Estimates, from a fitted model

# ML-estimated energy gap [eV]; ML-estimated mean atomic volume [Å³ per atom]; ML-estimated θ_D [K]; ML-estimated Young's modulus E [GPa]; ML-estimated formation enthalpy [eV/atom]
Na0.9Li2.1BiO4, 2.77 11.18 391 105 -1.69
CoFS, 1.92 13.74 380 110 -1.31
Fe2VO3(PO4), 1.71 11.60 478 126 -2.18
Bi2Cs2Ge3S10, 2.08 27.5 187 32.4 -0.66
Ba0.97Sr0.03ICl [Pnma], 5.89 34.9 172 31.9 -2.58
ClHoO4Sb2, 2.45 15.89 326 97 -2.27
S0.75Se0.25, 2.26 25.5 168 17.9 0.00
KIn0.25Yb0.75Te2O6, 2.99 16.70 274 60 -1.91
Zn0.9899Cd0.01O, 3.18 12.08 421 116 -1.80
NaIn0.98Fe0.02O2, 3.45 12.18 456 147 -1.91
O5WZn2, 3.61 12.26 362 119 -1.99
Ag0.6K0.4Cl, 3.94 25.1 175 22.2 -1.32
Dy2K2O10Si3, 6.35 14.34 443 102 -3.29
Na0.45K0.05ZrPb1.75S4, 1.62 23.9 218 59 -1.13
Dy4GaPS9 [Aea2], 2.46 21.1 289 84 -1.75
Cu3KLiO4, 1.67 12.90 341 72 -1.20
Sr2HfGeO6, 4.98 12.50 504 235 -3.20
Cs3O4Sb, 4.16 24.5 169 28.6 -1.82
TlGa5Se8, 2.37 25.8 213 49.7 -0.75
Na1.8Li0.2TiH6O6, 4.46 9.38 464 55 -1.68
Hf0.8Al0.2N1.15, 2.22 11.32 484 359 -1.85
Cs3Ni0.9Cd0.1Cl5 [I4/mcm], 2.77 33.8 140 17.0 -1.85
Cs1.4Tl0.6TeI6, 1.48 44.5 99.0 15.2 -0.72
Si2Ag12Hg2GeTe14, 0.72 28.3 136 30.8 -0.13
Al2Ge0.8Zr0.2Te3, 1.38 29.6 205 42.2 -0.57
Al4Ge3, 0.79 20.2 376 100 -0.08
AsCaLi, 1.79 20.7 386 88 -1.16
Ga2PbS2Se2, 2.08 24.6 206 49.3 -0.73
OSb2Sr4 [I4/mmm], 1.32 30.1 242 69 -1.72
BaH2S2, 3.98 21.5 203 26.3 -1.14
Si0.03Ge0.97H4 [P2_12_12_1], 7.97 13.05 204 10.0 0.16
Zn3P2S6.4Se1.6, 2.86 21.9 279 55 -0.62